- AuIrHf [Cmcm]: ML-DFT-r2SCAN ρ(300 K) 24.2 μΩ-cm